Machine-learning estimates

compound  space group  case  method  remark  result
rhombohedral Co<sub>6</sub>ScGe<sub>4</sub>  R-3m, #166  paired Co-on-Ge and Ge-on-Co antisites, charge: 0  ML-r²SCAN  -  antisite pair formation energy (nearby sites) 1.58 eV
tetragonal Mg<sub>4</sub>CaSi<sub>3</sub>  P4/mmm, #123  -  ML-HSE  -  estimated band gap 0.00 eV
monoclinic Sc<sub>3</sub>Ge<sub>2</sub>SbS<sub>8</sub>  Cm, #8  -  ML-r²SCAN  -  ε<sub>∞</sub> 9.2
orthorhombic Sn<sub>3</sub>Ti<sub>2</sub>RaGe<sub>2</sub>O<sub>12</sub> (110)  Pnc2, #30  -  ML-r²SCAN  -  ionization energy 5.25 eV
BaCaCdBi2  Cmc21  -  ML-r2SCAN+rVV10  -  m<sub>h</sub>* 0.244 m_0
orthorhombic AuPt<sub>2</sub>Mg<sub>8</sub>  Immm, #71  -  ML-r²SCAN  -  ω<sub>p</sub> 5.62 eV
Rb3CaCd2Br9  Cm  -  ML-r2SCAN+rVV10  -  m<sub>h</sub>* 1.90 m_0
triclinic Y<sub>11</sub>Dy<sub>5</sub>O<sub>24</sub>  P1, #1  -  ML-r²SCAN  -  ε<sub>∞</sub> 3.76
junction between β-Al<sub>1.5</sub>In<sub>0.25</sub>Ga<sub>0.25</sub>O<sub>3</sub> and β-AlGaO<sub>3</sub>, strained to β-Al<sub>0.25</sub>Ga<sub>1.75</sub>O<sub>3</sub> (001)  -  -  an ML model of a dielectric-dependent hybrid+SOC  this method failed a lab check  valence band offset ΔE<sub>v</sub> (positive if lower in β-AlGaO<sub>3</sub>) -0.16 eV
Au  -  isolated Ga solute atom  ML-r²SCAN  -  heat of solution with respect to the pure elemental solute -0.22 eV
orthorhombic InMg<sub>2</sub>PN<sub>4</sub>  Pmn2<sub>1</sub>, #31  Mg-site Al  ML-HSE  further charges may be stable  trap level E<sub>t</sub> − E<sub>v</sub> (+/0) 3.18 eV
V(110) on RuO2(101) (rutile structure)  -  -  ML-r2SCAN+rVV10  this method failed a lab check  work of interfacial separation per unit area 5.59 J m⁻²